Neural-network predictions for materials that may not exist (not simulated directly)

When Hf$_{4}$Sc$_{4}$Li$_{3}$N$_{9}$ [R-3m] is calculated with ML-r2SCAN, the cohesive energy is 6.33 eV per atom. We ran ML-r2SCAN on Ba2AlVO6 [Fm-3m] (at 300 K) and found that its percentage of lattice thermal conductivity from wave-like tunnelling is 8.3. We ran ML-r2SCAN on CoNiB$_{2}$Ru [R-3] and found that its Im ε$_{inter}$ at ħω = 3 eV is 14.4. When CoNiLaSi$_{2}$ [I-4m2] is calculated with ML-r2SCAN, the volume is 16.4 Å³ per atom.